Surrogate-model predictions for real and hypothetical materials

ML-r2SCAN shifted to the HSE06 gap + SOC run on Ta₂AlGaFe₂Bi₂O₁₄ [P1̄] finished: predicted onset above band gap = 0.113 eV
ML-r2SCAN shifted to the HSE06 gap run on Sr₂MnSe₂F₂ [P4̄m2] finished: predicted onset above band gap = 0.123 eV
ML-r2SCAN+rVV10 shifted to the HSE06 gap run on Ac₂SnI₂ [R3̄m] finished: predicted onset above band gap = 0.157 eV
ML-r2SCAN shifted to the HSE06 gap run on Ca2Ge2O6(O2) [R3] finished: predicted onset above band gap = 0.207 eV
ML-r2SCAN shifted to the HSE06 gap run on Ba3YIO6 [R-3c] finished: predicted onset above band gap = 0.297 eV
ML-r2SCAN shifted to the HSE06 gap + SOC run on La2NHSe [I-4m2] finished: predicted onset above band gap = 0.429 eV
ML-r2SCAN shifted to the HSE06 gap run on CoSbO₄ [I4₁md] finished: predicted onset above band gap = 0.189 eV
ML-r2SCAN shifted to the HSE06 gap run on K4Na2Zr3N6 [Ibam] finished: predicted onset above band gap = 0.433 eV
ML-r2SCAN+rVV10 shifted to the HSE06 gap run on Sr₂LaAgTe₄ [P2/m] finished: predicted onset above band gap = 1.014 eV
ML-r2SCAN+rVV10 shifted to the HSE06 gap run on C₁₂Tl₄₄Br₁₂In₂Ga₆O₄ [P1̄] finished: predicted onset above band gap = 0.353 eV
ML-r2SCAN+rVV10 shifted to the HSE06 gap run on C6H12F6O8Se4Sr [C2/c] finished: predicted onset above band gap = 0.049 eV
ML-r2SCAN+rVV10 shifted to the HSE06 gap run on AgH₁₀W₃C₈N₄ [P2₁/c] finished: predicted onset above band gap = 0.125 eV
ML-r2SCAN+rVV10 shifted to the HSE06 gap run on C₁₆H₁₂N₂O [P1] finished: predicted onset above band gap = 0.061 eV
ML-r2SCAN+U shifted to the HSE06 gap run on PbBaMnF₆ [P3̄1c] finished: predicted onset above band gap = 0.699 eV
ML-r2SCAN+rVV10 shifted to the HSE06 gap run on RbBiMgTe3 [P21/m] finished: predicted onset above band gap = 0.263 eV
ML-r2SCAN+rVV10 shifted to the HSE06 gap run on LaIn5I8 [I-4] finished: predicted onset above band gap = 0.168 eV